Surrogate-model predictions (not first-principles results)

Within ML-r2SCAN meta-GGA, BaZnBe₂(AlO₃)₂F₂ (P-3, no. 147) (at 300 K) is found to have an off-diagonal contribution to lattice thermal conductivity in percent of 7.6.